None of the values below was calculated or measured; each is a machine-learned estimate of what the named method would yield. Some random noise has been added.

The minimum segregation energy (interface minus semiconductor interior, at the most favourable site) for Zn at an interstitial site sitting between the amorphous Al2O3 film and the Si(001) surface (remark: an idealized interface; a learned potential made the glass), according to estimated r2SCAN, is -0.9 eV.
In this work, the interfacial segregation energy for Sc at an interstitial site at the junction of Er and Si(110) (remark: an idealized interface) at the estimated r2SCAN level is -2.72 eV.
The estimated r2SCAN data give the segregation energy (dopant energy at the best interface site minus that inside the semiconductor) for one Zn atom in place of a host Si atom at an interface site in the amorphous ScTaO4/Si(001) stack (remark: an idealized interface; a learned potential made the glass) as -1.5 eV.
Within estimated r2SCAN, the segregation energy per dopant atom for S on the Si sublattice placed at the amorphous HfO2-on-Si(001) interface (remark: an idealized interface; a learned potential made the glass) comes to about -1.07 eV.
With estimated r2SCAN, the dopant segregation energy (positive if the dopant prefers the semiconductor interior to every interface site) for HfSn on Ge(001) with the Zn_Ge substitutional defect at the interface (remark: an idealized interface) is about -0.85 eV.
In the case of the amorphous Al0.7Ca0.3O1.35/SiGe3(001) heterointerface hosting Mg at a site normally held by Si (remark: an idealized interface; a learned potential made the glass), the segregation energy (best interface site versus semiconductor bulk, negative values favour pile-up) from estimated r2SCAN is about -2.7 eV.
This section concerns a substitutional Sn atom at the interface of PdSn3 on Si(001) (remark: an idealized interface), whose interfacial segregation energy (energy at the preferred interface site, taking the semiconductor interior as zero) in estimated r2SCAN is about -0.8 eV.
Entry for a single Fe interstitial at the Ge(110) face beneath a layer of Pt (remark: an idealized interface): estimated r2SCAN interfacial segregation energy = about -2.2 eV.
If estimated r2SCAN is used for an interstitial Al atom at the interface between Hf3Ge2 (U3Si2 type) and Si(001) (remark: an idealized interface), the resulting segregation energy (minimum dopant energy over interface sites minus its energy within the semiconductor) is -1.7 eV.
